crystal & space group & functional & bulk elastic modulus [GPa] \\
\hline
Tm$_2$MoO$_6$ & P4$_2$/mnm & ML-r2SCAN & 184 \\
Ba$_{14}$Na$_{14}$LiHf$_2$N$_7$ & Fm$\bar{3}$m & ML-r2SCAN & 13.5 \\